Surrogate-model predictions

Crystal & Method & Remark & Result \\
\hline
cubic GaN(110) covered by cubic RbHgF$_3$(110) & surrogate r2SCAN+rVV10 & - & work of separation (WoS) 2.2 J/m^2 \\
Pt(001) deposited on NaF(110) & surrogate r2SCAN+rVV10 & this method failed a lab check: a work of adhesion's change between two substrates & interfacial cleavage energy 0.7 J/m^2 \\
P4/mbm Hf3Ge2(111) on Cmcm LaRh(010) & surrogate r2SCAN+rVV10 & - & work of separation (WoS) 2.4 J/m^2 \\
orthorhombic SrGd$_2$O$_4$(100) covered by hexagonal PtSn(10-11) & surrogate r2SCAN+rVV10 & this method failed a lab check: work of separation & work of separation (WoS) 1.1 J/m^2 \\
Pm-3m KZnF3(100) on P-4m2 Ga2AsP(100) [zincblende (110)] & surrogate r2SCAN+rVV10 & - & work of separation (WoS) 0.8 J/m^2 \\
tetragonal SnO$_2$(100) covered by orthorhombic SrSi$_6$N$_8$(010) & surrogate r2SCAN+rVV10 & - & work of separation (WoS) 2.8 J/m^2 \\
Fd-3m HfW2(111) on I4/mmm HfH2(101) & surrogate r2SCAN+rVV10 & - & work of separation (WoS) 4.1 J/m^2 \\
cubic TiNiSn(100) covered by cubic RbF(100) & surrogate r2SCAN+rVV10 & - & work of separation (WoS) 0.5 J/m^2 \\
P3112 V6C5(0001) on P63/mmc Na3As(0001) & surrogate r2SCAN+rVV10 & this method failed a lab check: work of separation & work of separation (WoS) 1 J/m^2 \\
I-4 Cu2ZnSnS4(100) on Pnma CaTiO3(010) & surrogate r2SCAN+rVV10 & - & work of separation (WoS) 0.4 J/m^2 \\
cubic Xe(110) covered by TiSi$_2$(001) (Fddd) & surrogate r2SCAN+rVV10 & this method failed a lab check: work of separation & work of separation (WoS) 0.2 J/m^2 \\
Pm-3m ScAl3(100) on I4/mmm TiGa3(001) & surrogate r2SCAN+rVV10 & - & work of separation (WoS) 2.9 J/m^2 \\
Ru(0001) on Mo2B(101) (CuAl2 structure) & surrogate r2SCAN+rVV10 & this method has passed no lab check, and failed one on pairs that react & interfacial cleavage energy 5.1 J/m^2 \\
cubic ZrC(100) covered by tetragonal Mo$_5$Ge$_3$(110) & surrogate r2SCAN+rVV10 & - & work of separation (WoS) 3.2 J/m^2 \\
P4/mmm NbRu(101) on P-3m1 Sc2C(10-10) & surrogate r2SCAN+rVV10 & - & work of separation (WoS) 2.9 J/m^2 \\
hexagonal NbN(10-11) covered by hexagonal LiPd(10-10) & surrogate r2SCAN+rVV10 & - & work of separation (WoS) 3.4 J/m^2 \\